Rough figures, taken from calculations and perturbed at random

{"compound": "α-Al₂O₃", "system": "defect pair of a Zn substitutional on Al and a Zr substitutional on Al (Zn_Al–Zr_Al)", "method": "approximate HSE06 hybrid DFT", "ε(2+/+) − E_v [eV]": 0.45}
{"compound": "monoclinic HfO₂", "space_group": "P2₁/c", "system": "defect pair of a C substitutional on O and a Lu substitutional on Hf (C_O–Lu_Hf)", "method": "approximate HSE06 hybrid DFT", "remark": "the host may rearrange around C_O–Lu_Hf(+5); C_O–Lu_Hf(+5) may not be converged", "ε(5+/3+) − E_v [eV]": 2.19}
{"compound": "Si", "system": "defect pair of substitutional Ga and a Si vacancy (Ga_Si–V_Si)", "method": "approximate HSE06 hybrid DFT", "ε(0/-) − E_v [eV]": 1.02}
{"compound": "4H-SiC", "system": "defect pair of a F substitutional on C and a Ti substitutional on Si (F_C–Ti_Si)", "method": "approximate HSE06 hybrid DFT", "ε(3+/+) − E_v [eV]": 1.36}